Machine-learning estimates, not calculations

Crystal  Functional  Remark  Work of separation [J/m²]
tetragonal Ta₂Si(101) on top of tetragonal Ca₂ZnN₂(110)  ML-predicted r²SCAN+rVV10  this method failed a lab check: work of separation  2.72
orthorhombic Zn₂SnO₄(010) [spinel (110)] on top of cubic MgRh₂O₄(110)  ML-predicted r²SCAN+rVV10  -  2.86
orthorhombic Ti₆Ge₅(011) on top of orthorhombic CsPbBr₃(010)  ML-predicted r²SCAN+rVV10  this method failed a lab check: work of separation  1.34
cubic Nb₃Pt(111) on top of tetragonal CaCrO₄(100)  ML-predicted r²SCAN+rVV10  this method failed a lab check: work of separation  3.2
cubic Ag(111) on top of tetragonal BaHI(001)  ML-predicted r²SCAN+rVV10  this method failed a lab check: work of separation  0.4
hexagonal Sc₅Si₃(0001) on top of rhombohedral Pt₂Te₃(0001)  ML-predicted r²SCAN+rVV10  -  1.78
TiAl(101) bonded to TaN-terminated Ta₂N(1̄21̄1)  ML-predicted r²SCAN+rVV10  this method has passed no lab check, and failed one on pairs that react  3.89
Im-3m Ta(110) on Fm-3m NiSi2(111)  ML-predicted r²SCAN+rVV10  -  3.89
monoclinic Ni₃Sn₄(100) on top of rhombohedral B₆P(011̄2)  ML-predicted r²SCAN+rVV10  this method failed a lab check: work of separation  3.14
cubic RuAl(111) on top of orthorhombic Ag₅SbS₄(110)  ML-predicted r²SCAN+rVV10  this method failed a lab check: work of separation  3.1
tetragonal Bi₂OS₂(001) on top of cubic BaSnO₃(110)  ML-predicted r²SCAN+rVV10  -  0.75
cubic Cu(111) on top of tetragonal SnO(001)  ML-predicted r²SCAN+rVV10  this method failed a lab check: work of separation  1.35
cubic HoTl(100) on top of cubic Ca₂Ta₂O₇(100)  ML-predicted r²SCAN+rVV10  this method failed a lab check: work of separation  2.58
cubic CoSi(100) on top of trigonal Ag₂F(011̄1)  ML-predicted r²SCAN+rVV10  -  1.96
cubic HoAs(100) on top of cubic Ca₄Al₆O₁₃(100)  ML-predicted r²SCAN+rVV10  this method failed a lab check: work of separation  0.97
cubic Nb₃Te(110) on top of cubic SmRh(110)  ML-predicted r²SCAN+rVV10  -  3.35
cubic YSe(100) on top of rhombohedral Al₄C₃(0001)  ML-predicted r²SCAN+rVV10  this method failed a lab check: work of separation  0.63
tetragonal GeO₂(100) on top of tetragonal LaOBr(001)  ML-predicted r²SCAN+rVV10  -  0.22
TaN(101̄0) [P6̄m2] on top of cubic ScPd₃(110)  ML-predicted r²SCAN+rVV10  -  2.38
Ca(001) bonded to V-terminated SrVO₃(001)  ML-predicted r²SCAN+rVV10  this method has passed no lab check, and failed one on pairs that react  2.35
cubic Pb(100) on top of orthorhombic MgNb₂O₆(110)  ML-predicted r²SCAN+rVV10  this method failed a lab check: work of separation  0.47
tetragonal MnAl(001) on top of rhombohedral AgScO₂(011̄2)  ML-predicted r²SCAN+rVV10  this method failed a lab check: work of separation  2
orthorhombic RuB₂(001) on top of cubic PtAl(110)  ML-predicted r²SCAN+rVV10  -  3.9
cubic HoTe(100) on top of cubic NbC(100)  ML-predicted r²SCAN+rVV10  -  1.31
Im-3m Nb(100) on P-3m1 HfS2(0001)  ML-predicted r²SCAN+rVV10  this method failed a lab check: work of separation  2.21
hexagonal WC(101̄0) on top of cubic Ir₃Ge₇(100)  ML-predicted r²SCAN+rVV10  -  3.02
F-43m CuBr(110) on Fm-3m Na2O(110)  ML-predicted r²SCAN+rVV10  -  1.12
P42/nmc HfO2(100) on Ima2 Ca2Al2O5(010)  ML-predicted r²SCAN+rVV10  -  2.01
orthorhombic TiGe₂(001) on top of cubic Nb(110)  ML-predicted r²SCAN+rVV10  -  4.05
cubic SrHg(111) on top of hexagonal Sc₂O₂S(0001)  ML-predicted r²SCAN+rVV10  this method failed a lab check: work of separation  0.74
cubic Cu₁₅Si₄(100) on top of cubic AgSbF₆(100)  ML-predicted r²SCAN+rVV10  this method failed a lab check: work of separation  1.54
Mg(0001) bonded to BiOCl(001)  ML-predicted r²SCAN+rVV10  this method failed a lab check: a work of adhesion's change between two substrates  0.33